Predictions of a model fitted to DFT for real and hypothetical materials

tetragonal Sn6ZrMg3Ba6O23 (I-4, #82) was studied in ML-r²SCAN, where its formation energy from the elements equals -2.56 eV atom⁻¹. Within ML-r²SCAN, Nb3Mo on amorphous Al2O3 (remark: a learned potential made the glass; this method failed a lab check) is found to have an EWF of 3.89 eV. Within ML-r2SCAN with hybrid band edges, an amorphous Ge0.1Zr0.9O2 gate dielectric on SiGe (remark: a learned potential made the glass; this method failed a lab check) is found to have a conduction band offset (Zr0.9Ge0.1O2 minus SiGe) of 1.53 eV. Within an ML model of the study of adsorption in HSE06+D4 (starting from r2SCAN's structures), a (310)-oriented surface of orthorhombic Co10FeB3 (Cmc21, #36) is found to have a hydrogen adsorption energy E_ads at the HSE06-D4 level of -0.90 eV.